Provenance: each value below was estimated by a machine-learned model emulating the named method, and none was calculated or measured. Some random noise has been added.

The short answer is that the estimated r2SCAN dopant segregation energy (best interface site relative to the semiconductor interior, negative if the interface is preferred) for a substitutional B atom at the interface between YIn3 (relaxed from COD 1539399) and Si(110) (remark: an idealized interface) is -0.9 eV.
The value we adopt for the estimated HSE06 binding energy (energy released when two neutral defects form a neutral pair) of the Cd-on-Si substitution directly beside the Au_Si substitutional defect in SiGe (F-43m) is about 0.7 eV.
[estimated r2SCAN] The segregation energy (dopant energy at the best interface site minus that inside the semiconductor) for Sc3Si5 on SiGe(110) with In on the Si sublattice at the interface (remark: an idealized interface) is -1.5 eV.
Entry for the nearest-neighbour configuration of interstitial S and the H_i defect in SiGe (F-43m) (remark: all defects neutral): estimated HSE06 defect-defect binding energy = 1.0 eV.
The relaxed separation energy per unit area for the Mg(0001)/rock salt-type MgO(001) interface after the addition of an amount of O equivalent to 1 ML (remark: this method failed a lab check: a work of adhesion's change between two substrates), according to estimated r2SCAN+rVV10, is 2.1 J/m2.
The estimated r2SCAN result for the interfacial dopant segregation energy of an interface between Mo3Ge and Si(001) containing a single Au interstitial (remark: an idealized interface) is -2.79 eV.
When a single Sc atom replacing Si and Au on the Ge sublattice side by side in SiGe, ordered as zinc blende (the real alloy is random) is treated with estimated HSE06, the association energy (energy released on pairing, with all species neutral) is 1.5 eV.
With estimated r2SCAN+rVV10, the separation energy per unit area (after relaxation, impurity kept on the side that minimizes the energy) for Pt(001)/ZrSiO4(100) (zircon structure) with 8.2e14 O atoms per square centimetre between film and substrate (remark: this method failed a lab check: a work of adhesion's change between two substrates) is about 1.3 J/m².
The estimated HSE06 functional places the pair binding strength (energy by which the neutral pair lies below its separate neutral constituents) for N at an interstitial site directly beside a single W interstitial in HfSiO4 (I41/amd) at 6.10 eV.
